Estimates from a network trained on simulations (not simulated directly):

ML-r2SCAN run on Ca3Ga4Sn2 in P-62m, #189 finished: ν = 0.30
ML-r²SCAN shifted to the HSE06 gap with spin–orbit coupling run on K2TeGeO6 in Fm-3m finished: index of refraction at 589 nm = 2.1
ML-r2SCAN run on SrAg4Zn9 in I4/mcm, #140 finished: density ρ = 7.7 g/cm^3
ML-r2SCAN run on Li2Ca3Ge5IrRh4 in P4mm, #99 finished: lightness (L*) = 76